Estimated by a model fitted to DFT

Task: estimate the ML-DFT-r2SCAN result for vacancy-mediated La diffusion on the Ta sublattice in bcc Ta.
Answer: migration barrier 1.25 eV

Task: estimate the ML-DFT-r2SCAN result for vacancy-mediated O diffusion on the C sublattice in 4H-SiC (q=-2).
Answer: migration barrier 3.6 eV

Q: What does surrogate DFT-r2SCAN give for interstitial Ru diffusion in cuprite Cu2O (q=+3)?
A: The migration barrier is 0.87 eV.

Task: estimate the ML-estimated DFT-HSE06 result for Mn migration by the interstitial mechanism in CdTe [F-43m] (zinc-blende, charge +2).
Answer: migration barrier 0.59 eV

Task: estimate the ML-predicted DFT-HSE06 result for Bi migration by the interstitial mechanism in In2O3 [Ia-3] (bixbyite, charge +1).
Answer: migration barrier 1.38 eV

Q: What does estimated DFT-HSE06 give for vacancy-mediated I diffusion on the O sublattice in garnet Al5Y3O12 (q=+3)?
A: The migration barrier is 2.42 eV.

Task: estimate the ML-estimated DFT-r2SCAN result for Se migration by the vacancy mechanism in HfO2 [P21/c] (monoclinic, on O's site, paired with a vacancy of O, charge 0).
Answer: migration barrier 3.18 eV

Task: estimate the estimated DFT-r2SCAN result for vacancy-mediated Re diffusion on the Ag sublattice in fcc Ag.
Answer: migration barrier 1 eV

Task: estimate the ML-predicted DFT-r2SCAN result for interstitial C diffusion in β-Si3N4 (q=+2).
Answer: migration barrier 1.04 eV

Task: estimate the ML-estimated DFT-HSE06 result for Se migration by the interstitial mechanism in BeO [P63mc] (wurtzite, charge +2).
Answer: migration barrier 2.08 eV

Task: estimate the surrogate DFT-r2SCAN result for interstitial N diffusion in rutile GeO2 (q=+3).
Answer: migration barrier 1.09 eV

Q: What does ML-estimated DFT-r2SCAN give for interstitial Co diffusion in ordered zinc-blende SiGe (q=+1)?
A: The migration barrier is 0.57 eV.